ML estimates (not simulated directly).

1. amorphous SiO<sub>2</sub>/HfO<sub>2</sub> stack with an oxide layer whose cations are 50% cerium and 50% niobium at a combined areal density of 10.9×10¹⁴ cm⁻²: ML-r²SCAN (remark: a learned potential made the glass; this method failed a lab check; the HfO2 is largely crystalline) threshold shift -0.437 V
2. a-Al<sub>0.55</sub>Hf<sub>0.45</sub>O<sub>1.233</sub>N<sub>0.328</sub>: ML-r2SCAN+rVV10 (remark: a learned potential made the glass) density 6.63 g/cm³
3. stack of two ZrNbSe<sub>4</sub> monolayers: ML-r2SCAN+rVV10 (remark: this method failed a lab check) work of separation 0.339 J/m²
4. 1L-PdSe<sub>2</sub>/Ti(0001) interface: ML-r2SCAN+rVV10 unrelaxed work of separation 5.81 J/m²
5. Pd, dilute As impurity: ML-r²SCAN heat of solution from its element -0.95 eV
6. In<sub>3</sub>SbS<sub>3</sub> (Cm, monoclinic), at 300 K: ML-r2SCAN+rVV10 isotopically pure lattice thermal conductivity 1.87 W/(m K)
7. B<sub>6</sub>O<sub>3</sub>N<sub>4</sub> (Fdd2, orthorhombic): ML-r2SCAN+U electron effective mass 0.75 m_e
8. TaC (Fm-3m, cubic): ML-PBEsol resistivity at 300 K 14.2 μΩ cm